Machine-learning estimates for real and hypothetical materials:

Ca3Pd7P2 (P-3m1) by ML-r²SCAN -> formation enthalpy -0.82 eV per atom
KSr₂LaBr₈ (P-42₁m) by ML-r2SCAN+rVV10 -> formation enthalpy -2.31 eV per atom
Na₂CdGeS₄ (I-4) by ML-r²SCAN -> formation enthalpy -0.95 eV per atom
NaLaIr2O6 (Pmn21) by ML-HSE -> formation enthalpy -1.61 eV per atom